Y₃ScAu₂ [I4mm, tetragonal] was studied in ML-DFT (r2SCAN) (remark: without LO-TO splitting), where its highest Γ-point phonon frequency equals 186 cm-1.
Sc2Si2S7 [C2] was studied in ML-DFT (r2SCAN) (remark: without LO-TO splitting), where its highest Γ-point phonon frequency equals 587 cm-1.
ThFe2Si2 [I4/mmm] was studied in ML-DFT (r2SCAN) (remark: without LO-TO splitting), where its highest Γ-point phonon frequency equals 377 cm-1.
nickel(II) dichromate (NiCr₂O₇) [P2₁/c, monoclinic] was studied in ML-r2SCAN+U (remark: without LO-TO splitting), where its highest Γ-point phonon frequency equals 1050 cm-1.
Within ML-DFT (r2SCAN), Ba₆Sr₆O₁₁ [I4₁/a, tetragonal] (remark: without LO-TO splitting) is found to have a highest Γ-point phonon frequency of 395 cm-1.
Co2(PO4)F [C2/c] was studied in ML-r2SCAN+U (remark: without LO-TO splitting), where its highest Γ-point phonon frequency equals 1109 cm-1.
Rb₅MnHfNbO₅F₆ [P4̄2₁m, tetragonal] was studied in ML-PBEsol+U (remark: without LO-TO splitting), where its highest Γ-point phonon frequency equals 780 cm-1.
Within ML-r2SCAN+rVV10, K₂MnP₂S₆ [P2₁/c, monoclinic] (remark: without LO-TO splitting) is found to have a highest Γ-point phonon frequency of 612 cm-1.
Ba₂Sr₈InSi₄Se₁₁ [P2₁2₁2, orthorhombic] was studied in ML-DFT (r2SCAN) (remark: without LO-TO splitting), where its highest Γ-point phonon frequency equals 432 cm-1.
Sr₃TaO₅ [Immm, orthorhombic] was studied in ML-DFT (r2SCAN) (remark: without LO-TO splitting), where its highest Γ-point phonon frequency equals 713 cm-1.
Cs2Y4In8Se17 [P21] was studied in ML-r2SCAN+rVV10 (remark: without LO-TO splitting), where its highest Γ-point phonon frequency equals 264 cm-1.
C₁₄H₉Cl₂N₃O₃S [P1̄, triclinic] was studied in ML-DFT (r2SCAN) (remark: without LO-TO splitting), where its highest Γ-point phonon frequency equals 3121 cm-1.